Values estimated by a neural network for possibly hypothetical materials:

Cs3NbO10S2 in P2/c, No. 13 | ML-r2SCAN shifted to the HSE06 gap | coefficient of direct absorption for 589 nm light 0.0 per μm
PoS2 in C2, No. 5 | ML-r2SCAN+rVV10 shifted to the HSE06 gap | coefficient of direct absorption for 589 nm light 1.4 per μm
AgF5P in C2/c, No. 15 | ML-r2SCAN+U shifted to the HSE06 gap | coefficient of direct absorption for 589 nm light 0.0 per μm
Ra3P6O6N8 in P-3 | ML-r2SCAN shifted to the HSE06 gap | coefficient of direct absorption for 589 nm light 0.0 per μm
ordered Cs0.5K0.5PtO4 in C2/m, No. 12 | ML-r2SCAN shifted to the HSE06 gap | coefficient of direct absorption for 589 nm light 18.1 per μm
P3S6Y in P2_1/m, No. 11 | ML-r2SCAN+rVV10 shifted to the HSE06 gap | coefficient of direct absorption for 589 nm light 1.3 per μm
Rb4ClI3 in Cmmm | ML-r2SCAN shifted to the HSE06 gap + spin-orbit coupling | coefficient of direct absorption for 589 nm light 0.0 per μm
BaInPO in Pmc21 | ML-r2SCAN+rVV10 shifted to the HSE06 gap | coefficient of direct absorption for 589 nm light 1.2 per μm
Cu2NiTaO6 in P1 | ML-r2SCAN+U shifted to the HSE06 gap | coefficient of direct absorption for 589 nm light 30.3 per μm
CdGe2I6 in R-3, No. 148 | ML-r2SCAN+rVV10 shifted to the HSE06 gap | coefficient of direct absorption for 589 nm light 0.0 per μm
ordered Cs0.5Li0.5HgBr3 in R-3, No. 148 | ML-r2SCAN+rVV10 shifted to the HSE06 gap | coefficient of direct absorption for 589 nm light 0.0 per μm
NaGaNi2F9 in P21/c | ML-r2SCAN+U shifted to the HSE06 gap | coefficient of direct absorption for 589 nm light 1.9 per μm
Al3IrO6 in R3, No. 146 | ML-r2SCAN shifted to the HSE06 gap | coefficient of direct absorption for 589 nm light 0.0 per μm
Co2F8MgSr in P2/m, No. 10 | ML-r2SCAN+U shifted to the HSE06 gap | coefficient of direct absorption for 589 nm light 0.0 per μm
Hg3I12KRb2Tl3 in P2_1/m, No. 11 | ML-r2SCAN+U+rVV10 shifted to the HSE06 gap | coefficient of direct absorption for 589 nm light 0.0 per μm
H2O3Se2Sr4 in Fdd2, No. 43 | ML-r2SCAN+rVV10 shifted to the HSE06 gap | coefficient of direct absorption for 589 nm light 0.0 per μm
ClISSnTe in C2/m, No. 12 | ML-r2SCAN+rVV10 shifted to the HSE06 gap | coefficient of direct absorption for 589 nm light 8.4 per μm
NaO6OsSr3 in R-3c, No. 167 | ML-r2SCAN shifted to the HSE06 gap | coefficient of direct absorption for 589 nm light 0.0 per μm
C11H21NO4 in P2_1, No. 4 | ML-r2SCAN+rVV10 shifted to the HSE06 gap | coefficient of direct absorption for 589 nm light 0.0 per μm
CeO4Pu in P6_3/mmc, No. 194 | ML-r2SCAN shifted to the HSE06 gap | coefficient of direct absorption for 589 nm light 0.0 per μm
InGaSe3 in Ama2 | ML-r2SCAN+rVV10 shifted to the HSE06 gap | coefficient of direct absorption for 589 nm light 0.8 per μm
ClCuPo2 in P2_1/c, No. 14 | ML-r2SCAN+rVV10 shifted to the HSE06 gap | coefficient of direct absorption for 589 nm light 35.0 per μm
As4Mg5Na2O16 in P-1, No. 2 | ML-r2SCAN shifted to the HSE06 gap | coefficient of direct absorption for 589 nm light 0.0 per μm
AgS4SrV in Fmmm, No. 69 | ML-r2SCAN+rVV10 shifted to the HSE06 gap | coefficient of direct absorption for 589 nm light 1.9 per μm
CaP4Sr2 in Fdd2, No. 43 | ML-r2SCAN+rVV10 shifted to the HSE06 gap | coefficient of direct absorption for 589 nm light 13.6 per μm
manganese nitrate (Mn(NO3)2) in Pa-3, No. 205 | ML-r2SCAN+rVV10 shifted to the HSE06 gap | coefficient of direct absorption for 589 nm light 0.0 per μm
BaLu3O18Sb5 in Pm, No. 6 | ML-r2SCAN shifted to the HSE06 gap | coefficient of direct absorption for 589 nm light 0.0 per μm
HMgNO4 in P2_1/c, No. 14 | ML-r2SCAN+rVV10 shifted to the HSE06 gap | coefficient of direct absorption for 589 nm light 0.0 per μm
NaAg3O2 in Ibam | ML-r2SCAN shifted to the HSE06 gap | coefficient of direct absorption for 589 nm light 0.2 per μm
Ge16H20N8O8Zn in Cm, No. 8 | ML-r2SCAN+rVV10 shifted to the HSE06 gap | coefficient of direct absorption for 589 nm light 0.0 per μm
Cu2F5K in P2_1/c, No. 14 | ML-r2SCAN shifted to the HSE06 gap | coefficient of direct absorption for 589 nm light 0.0 per μm
C16H8F2N2O2 in P2_1/c, No. 14 | ML-r2SCAN+rVV10 shifted to the HSE06 gap | coefficient of direct absorption for 589 nm light 0.0 per μm